Approximate values from a learned model (not simulated directly)

We ran ML-r2SCAN on Hf₆ScZn₅Pd₁₇ (I4₁md) and found that its states at Fermi level is 0.339 per eV per atom. We ran ML-r²SCAN+U on EuO (Pm3̄m) and found that its Curie Weiss temperature is 130 K. We ran ML-r2SCAN on La₃Ta₃Nb₄Pt₁₄ (Pm) and found that its elastic constant (C44) is 67.9 GPa. When Ag₂As₄O₁₁ (C2/m) is calculated with ML-r2SCAN, the elastic constant (C11) is 185 GPa. We ran ML-r2SCAN on ZnCoPdIn (F4̄3m) and found that its Debye temperature is 298 K. When Sc₃ZnPt₃Ge₂ (P6̄2m) is calculated with ML-r2SCAN, the reflectance (450 nm) is 45.5 %. We ran ML-r2SCAN on CaCu₂AlGe (P4/nmm) and found that its permittivity at 633 nm (ε2) is 10.8. We ran ML-r2SCAN on Pd₅In₄Ge (P4/mmm) and found that its interband ε2 (0.75 eV) is 29.1. We ran ML-r²SCAN+rVV10 on MgYGaTe₂S₂ (P1) and found that its gap slope with pressure is -54 meV/GPa. When C₆H₅NO₇TeSe (P1̄) is calculated with ML-r²SCAN+rVV10, the gap slope with pressure is -96 meV/GPa. When RbAg₆Ni₆ (P4/mmm) is calculated with ML-r2SCAN, the resistivity times mean free path along worst axis is 33.1 ×10⁻¹⁶ Ω m². We ran ML-r2SCAN on Nb₂CoRh₅B₂ (I4mm) and found that its magnetisation is 0.082 T.